According to ML-r2SCAN, La4NiSe2S (P2/m) has a cohesive energy of 5.36 eV/atom.
According to ML-r2SCAN+rVV10, Ba3SeI3Br (P2_1/m) has a cohesive energy of 4.15 eV/atom.
At the ML-r2SCAN level, Ba2Po2Bi3 (P4mm) shows a cohesive energy of 3.02 eV/atom.
According to ML-r2SCAN, Co4IrPd4 (I-43m) has a cohesive energy of 4.65 eV/atom.
According to ML-r2SCAN+rVV10, SnVTe4 (C2/m) has a cohesive energy of 3.36 eV/atom.
At the ML-r2SCAN level, RbAlP2S7 (C2) shows a cohesive energy of 3.64 eV/atom.
According to ML-r2SCAN, Ca11Mn3Al2Ge9 (Amm2) has a cohesive energy of 3.60 eV/atom.
At the ML-r2SCAN level, Cs2ReO6 (P4_2/mnm) shows a cohesive energy of 4.41 eV/atom.